These calculated values have been blurred a little, so none is exact

diamond, carbon interstitial paired with an extra, interstitial carbon atom | approximate HSE06 | binding energy of the pair in charge state -1: 6.57 eV
monoclinic HfO2 (space group P21/c), nearest-neighbor pair of a scandium atom occupying a hafnium site and calcium at a hafnium site | approximate HSE06 (remark: the host may rearrange around Ca_Hf–Sc_Hf(0); the host may rearrange around Ca_Hf(0)) | fixed-charge binding energy for Ca_Hf(0) + Sc_Hf(0) → Ca_Hf–Sc_Hf(0): 0.47 eV
cuprite Cu2O, single Cl atom replacing O directly beside Cl substituting for O | approximate HSE06 | charge-neutral pair binding energy: 1.62 eV
wurtzite AlN (space group P63mc), B_Al-Mg_Al pair | approximate HSE06 | binding energy for B_Al(+1) + Mg_Al(0) → B_Al–Mg_Al(+1): 0.7 eV